Machine-learning estimates, not calculations

compound & functional & W$_{sep}$ [J/m2] \\
\hline
NdOCl (001)/rhombohedral Al$_2$O$_3$ (0001) interface & ML-r2SCAN+rVV10 & 0.56 \\